{"formula": "Zn4InGaO7", "sg": "P63/mmc", "xc": "ML-r2SCAN", "electron effective mass m* [m₀]": 0.23}
{"formula": "Cl5CsK2Tl2", "sg": "#71", "xc": "ML-r²SCAN+rVV10", "electron effective mass m* [m₀]": 0.7}
{"formula": "AcBCl8CsTl", "sg": "#148", "xc": "ML-r²SCAN+rVV10", "electron effective mass m* [m₀]": 2.0}
{"formula": "dinickel orthosilicate (Ni2SiO4)", "sg": "#74", "xc": "ML-r²SCAN+U", "electron effective mass m* [m₀]": 6}